At the ML-r2SCAN+U+rVV10 level, CsCoMoBr8 (space group C2/c) shows a ρ of 4.48 g/cm3.